Machine-learning estimates, not calculations

estimated r²SCAN+rVV10 gives molybdenum phosphide (0001) on top of cesium dichloroiodide (10-11) (remark: this method failed a lab check: work of separation) a work of separation of 2.3 J/m^2. estimated r²SCAN+rVV10 predicts that HfRu (100) on top of Cu3Al (001) has a work of separation of 3.9 J/m^2. estimated r²SCAN+rVV10 predicts that tantalum hemicarbide (01−12) with a rhodium (001) overlayer (remark: this method has passed no lab check, and failed one on pairs that react) has a work of separation of 5 J/m^2. estimated r²SCAN+rVV10 predicts that PrCd (100) on top of Zr5Al3C (10-10) has a work of separation of 2.4 J/m^2. estimated r²SCAN+rVV10 gives molybdenum phosphide (10-10) on top of iron rhodium (100) a work of separation of 4 J/m^2. estimated r²SCAN+rVV10 predicts that PtCoO2 (01-12) on top of Cu3Sn (100) has a work of separation of 1.9 J/m^2. estimated r²SCAN+rVV10 predicts that Ti(0001) on Li-ended LiAlO2(101) (γ-LiAlO2 structure) (remark: this method failed a lab check: a work of adhesion's change between two substrates) has a work of separation of 1.3 J/m^2. estimated r²SCAN+rVV10 predicts that C2/c Nb2O5(100) on R-3m Al4C3(0001) has a work of separation of 1.3 J/m^2.